Surrogate-model predictions for known or invented materials (not simulated directly):

When La2TeO6 (space group P1) is calculated with ML-GW (G₀W₀@r²SCAN), the predicted bandgap energy is 5.6 eV.